A fitted model's guesses for real and hypothetical materials:

## monoclinic Mg2ZnO2Br2 [#12]
ML-HSEsol results
total (electronic + ionic) dielectric constant: 10.2

## Ca8Cd3Se2O17 [Amm2]
ML-r2SCAN0 results
total (electronic + ionic) dielectric constant: 11.9

## tetragonal YAuSnS3 [#139]
ML-r2SCANh results
total (electronic + ionic) dielectric constant: 50.0

## tetragonal RbKSr2Bi2 [#99]
ML-r2SCAN meta-GGA results
total (electronic + ionic) dielectric constant: 11.9

## Nd3AgSiSe7 [P63]
ML-r2SCAN meta-GGA results
total (electronic + ionic) dielectric constant: 15.9

## KLi2Os2Pd2F17 [C2/c]
ML-r2SCAN and HSE06 results
total (electronic + ionic) dielectric constant: 5.72

## tetragonal Ca2W2O7 [#88]
ML-r2SCAN+U, with HSE06's ε∞ results
total (electronic + ionic) dielectric constant: 26.9

## LiNbO2 [P63/mmc]
ML-HSE06 hybrid DFT results
total (electronic + ionic) dielectric constant: 14.5

## monoclinic Ni3CuO4 [#12]
ML-r2SCAN+U, with HSE06's ε∞ results
total (electronic + ionic) dielectric constant: 12.3

## hexagonal LaB3N4 [#190]
ML-r2SCAN meta-GGA results
total (electronic + ionic) dielectric constant: 12.3

## orthorhombic BaCaGe [#62]
ML-r2SCAN meta-GGA results
total (electronic + ionic) dielectric constant: 29.7

## monoclinic Al(LuF4)2 [#15]
ML-r2SCAN+U and HSE06 results
total (electronic + ionic) dielectric constant: 7.9